Estimates, from a fitted model

# ML-estimated direct band gap [electron volts]; ML-estimated average atomic volume [Å³ per atom]
Cr2KSbO8, 2.62, 15.7
calcium scandium oxide CaSc6O10, 5.78, 11.6
Ia-3 Na3AlN2, 2.62, 13.7
Cu9Re2Te6Cl14, 1.22, 24
palladium platinum sulfide Pd0.75Pt0.25S1.9, 1.32, 18.4
Hf2Ir3Sn2 intermetallic, 0.90, 18.0
ZrBaKCN3, 2.94, 18.9
lutetium yttrium oxide LuY2O4, 5.50, 14.6